Formula, Symmetry, System, Theory, Remark, Result
tetragonal Cd₄TeSeS₂, I4̄2m, "At on the Se site, at the allowed chemical potentials that minimize its formation energy", ML-r2SCAN+rVV10 with HSE06 band edges, further charges may be stable, formation energy (E_F = E_g/2) 0.17 eV
monoclinic Ca₃PbSe₄, P2/c, P on the Se site, "an ML model of the study of a defect (r2SCAN, against HSE06's band edges, with one trapped carrier's self-interaction removed)", further charges may be stable, mid-gap defect formation energy in the most favourable chemical-potential limit 0.59 eV